Estimated by a model fitted to DFT

## baddeleyite-type hafnium oxide, Hf-site Zr complexed with O-site As
ML-HSE06 results
remark: shallow levels aren't counted
transition level above valence band (+7/+5): 0.9 eV

## 2H-aluminum nitride, interstitial N complexed with Al-site Ca
ML-HSE06 results
remark: shallow levels aren't counted
transition level above valence band (-1/-2): 3.42 eV

## β-gallium oxide (C2/m), Ga-site Sc complexed with Ga-site As
surrogate HSE06 results
remark: shallow levels aren't counted
transition level above valence band (+2/0): 2.89 eV

## h-boron nitride, F at an interstitial site complexed with B-site Ag
ML-predicted HSE06 results
remark: shallow levels aren't counted
transition level above valence band (-2/-3): 3.76 eV

## wurtzite ZnO (P63mc), As on O's site next to S on O's site
estimated HSE06 results
remark: shallow levels aren't counted
transition level above valence band (+1/0): 1.24 eV

## alpha-alumina, O-site Se complexed with Al-site Be
surrogate HSE06 results
remark: shallow levels aren't counted
transition level above valence band (+1/0): 2.02 eV

## quartz (silica) (P3_221), Si-site P complexed with Si-site Ca
estimated HSE06 results
remark: shallow levels aren't counted
transition level above valence band (+1/0): 1.54 eV

## beta-silicon nitride, O at an interstitial site complexed with Fe at an interstitial site
ML-HSE06 results
remark: shallow levels aren't counted
transition level above valence band (+1/0): 1.66 eV

## rutile GeO2 (P42/mnm), Fe on Ge's site next to Se on O's site
ML-estimated HSE06 results
remark: shallow levels aren't counted
transition level above valence band (0/-1): 1.9 eV

## ordered Hf0.5Zr0.5O2 (Pc), Zr-site Sr complexed with Hf-site Si, alloy with ordered site occupancy
surrogate HSE06 results
remark: shallow levels aren't counted
transition level above valence band (0/-2): 1.59 eV

## diamond cubic silicon (Fd-3m), Ga on a lattice site complexed with Al on a lattice site
ML-estimated HSE06 results
remark: shallow levels aren't counted
transition level above valence band (-1/-2): 0.85 eV